ML-r2SCAN gives Cd5CuO6 [C2/m] a me* of 0.3 mₑ. ML-r2SCAN+U predicts that Cs2Fe2Co9Te3O28 [I-4, tetragonal] has a me* of 11 mₑ. ML-r2SCAN gives BaCa2F6 [C2/m] a me* of 0.6 mₑ. ML-r2SCAN predicts that Pa2O4Se [R-3m, rhombohedral] has a me* of 5 mₑ. ML-r2SCAN gives LaMg2TaN4 [Pmn21, orthorhombic] a me* of 0.6 mₑ. ML-r2SCAN+rVV10 gives AuInSnSe3 [Cmcm] a me* of 0.3 mₑ. ML-r2SCAN predicts that Ca2Lu2I5Br5 [Fdd2, orthorhombic] has a me* of 1.6 mₑ. ML-r2SCAN+U gives Sr2InWO6 [I4/mmm, tetragonal] a me* of 2.2 mₑ. ML-r2SCAN predicts that ZnZrO3 [R3c, rhombohedral] has a me* of 0.6 mₑ. ML-r2SCAN predicts that Th6Zr3Ti2Ga2O25 [I4/m, tetragonal] has a me* of 6 mₑ. ML-r2SCAN+rVV10 gives TiO(CO3) [Pbca] a me* of 2.2 mₑ. ML-r2SCAN gives Y2Cu2O2TeS [P4mm] a me* of 0.5 mₑ.